Surrogate-model predictions for known or invented materials (not calculations)

formula; space group; case; functional; remark; result
cubic ZnNa6F8; Fm-3m, No. 225; -; ML-r2SCAN; -; compression modulus 49.3 GPa
monoclinic InTeF; P21/c, No. 14; -; ML-r²SCAN+rVV10; -; effective mass of electrons 0.43 m_0
Ag(001) on NiSi(210) (MnP structure); -; -; ML-r²SCAN+rVV10; this method failed a lab check; W_sep 2.24 J/m²
amorphous strontium tin oxide (Sn/(Sr+Sn) = 0.35); -; -; ML-r2SCAN; a learned potential made the glass; static relative permittivity 13.5
Al2WO6; P-31m; interstitial K; an ML model of the study of a defect (r²SCAN, against HSE06's band edges, with one trapped carrier's self-interaction removed); further charges may be stable; mid-gap defect formation energy in the most favourable chemical-potential limit 6.18 eV
ScCo/AlN(0001) stack; -; -; ML-r2SCAN; -; interfacial energy γ 1.83 J/m²
Ru(11-20)–single-layer α-In2Se3 (octahedral In down) interface; -; -; ML-r²SCAN+rVV10 with HSE06 band edges; this method failed a lab check; Schottky barrier height for electrons -0.05 eV
tetragonal Sr3RbTe3Br; P4/mmm, No. 123; neutral Br vacancy, bromine chemical potential at its upper limit; ML-r²SCAN+rVV10; -; ΔEf 4.49 eV
tetragonal Cd7Ag2S8; P-4m2, No. 115; (112) facet; ML-r²SCAN+rVV10; -; IP 5.94 eV
MgGa2Se4 (2L); -; -; ML-r²SCAN+rVV10; this method failed a lab check; work of separation W_sep 0.246 J/m²
Ti5Ge3 on β-Ga2O3(-201); -; -; ML-r2SCAN; -; interfacial energy γ -2.33 J/m²
orthorhombic K8Sb2Se; Immm, No. 71; -; ML-r2SCAN; -; effective mass of electrons 0.207 m_0
cubic Au5Ru6Ir4; Fd-3m, No. 227; -; ML-r2SCAN; without LO-TO splitting; highest-frequency Γ mode without LO–TO splitting 233 1/cm
amorphous H-Nb-C-O (34 at.% Nb, 16 at.% C and 7 at.% O, balance H, mass density 2.284 g cm⁻³); -; -; ML-r²SCAN+rVV10; a learned potential made the glass; Young's modulus E 180 GPa
InAlAs (In fraction 0.625)/InAsP (P fraction 0.8125) heterostructure, strained to InP (001); -; -; ML-HSE06+SOC; this method failed a lab check; conduction-band edge of InAs0.1875P0.8125 above that of In0.625Al0.375As -0.14 eV
cubic Sn3In4P; P-43m, No. 215; -; ML-r²SCAN+rVV10; -; compression modulus 45.9 GPa
rhombohedral K2SnN6H12; R-3, No. 148; -; ML-r2SCAN; -; compression modulus 16.2 GPa
orthorhombic Y3P2Se; Immm, No. 71; -; ML-r2SCAN; -; compression modulus 88 GPa
Ce(001) on a Ta2O5(100) substrate; -; -; ML-r²SCAN+rVV10 with HSE06 band edges; -; Schottky barrier height for electrons 0.58 eV
Na2Al6ZnSiSe13; I-4; temperature: 300; ML-r2SCAN; -; directionally averaged lattice thermal conductivity κl at 300 K for a monoisotopic composition (Peierls–Boltzmann equation, r2SCAN) 1.33 W/m-K
(Eu,W)Ox-inserted amorphous SiO2/HfO2 (inserted cations: 50% Eu, 50% W); -; -; ML-r2SCAN; "a learned potential made the glass; this method failed a lab check; the HfO2 is largely crystalline"; threshold voltage shift ΔVth -0.291 V
monoclinic Zr3BaGe2; P2/m, No. 10; -; ML-r2SCAN; -; electron-phonon resistivity at 300 K 85 μΩ·cm
rhombohedral Al4B6O15; R3, No. 146; neutral O vacancy, oxygen chemical potential at its upper limit; ML-HSE06; -; ΔEf 6.45 eV
ZrSiTe–single-layer WSi2N4 interface; -; -; ML-r²SCAN+rVV10 with HSE06 band edges; this method failed a lab check; Schottky barrier height for electrons 1.90 eV
trigonal Fe5Mn4; P-3m1, No. 164; -; ML-r2SCAN; -; electron-phonon resistivity at 300 K 45.9 μΩ·cm
amorphous aluminum yttrium silicon oxide (Y/(Al+Y+Si) = 0.32, Si/(Al+Y+Si) = 0.28); -; -; ML-r2SCAN; a learned potential made the glass; formation energy -3.30 eV/atom
trigonal La2O3(0001)/rhombohedral RbHoO2(0001) junction; -; -; ML-r²SCAN+rVV10 with HSE06 band edges; 4f levels left out; valence-band edge of La2O3 above that of RbHoO2 -3.85 eV
cubic LaCa3Sb3; P213, No. 198; -; ML-r²SCAN+rVV10; -; directionally averaged lattice thermal conductivity κl at 300 K for a monoisotopic composition (Peierls–Boltzmann equation, r2SCAN) 1.69 W/m-K
Nd2YGe3; I4132; -; ML-r2SCAN; -; shear modulus 41.5 GPa
hexagonal Hf; P63/mmc, No. 194; isolated Al impurity; ML-r2SCAN; -; dissolution energy from the elemental solute -0.63 eV
orthorhombic Rh2Zr3Ho; Pmc21, No. 26; -; ML-r2SCAN; 4f levels left out; predicted band gap 0.00 eV
MgZn2CdAs8; P1; -; ML-r2SCAN; -; high-frequency dielectric constant ε∞ (r2SCAN) 11.3